The following values are all machine-learning estimates of the named functional's results, rather than calculations or measurements. Some random noise has been added.

Our estimated r2SCAN+rVV10 estimate of the work of separation (relaxed, with the impurity staying on whichever surface gives the lower energy) for an overlayer of Cu(111) on B-ended aluminium diboride-type TaB2(0001) with 0.38 ML of P at the buried interface (remark: this method has passed no lab check, and failed one on pairs that react) is 1.4 J/m2.
The relaxed separation work for Sn(100)/B-ended ScB2(11-21) (aluminium diboride structure) with Zr at a dose of 6.7e14 cm^-2 between film and substrate (remark: this method has passed no lab check, and failed one on pairs that react), according to estimated r2SCAN+rVV10, is 2.41 J/m2.
For the bulk-to-interface segregation energy of an interface between NbPt2 and Si(111) containing the P-on-Si substitution (remark: an idealized interface), estimated r2SCAN yields -1.23 eV.
System: MgO with an empty O lattice site sitting right next to Re on the Mg sublattice (remark: all defects neutral); functional: estimated HSE06; pair binding energy: about 2.0 eV.
